Approximate values from a learned model for possibly hypothetical materials:

Formula	Symmetry	Theory	Electron effective mass [electron masses]
cubic K3VSe4	I-43m, No. 217	ML-r2SCAN+rVV10	1.49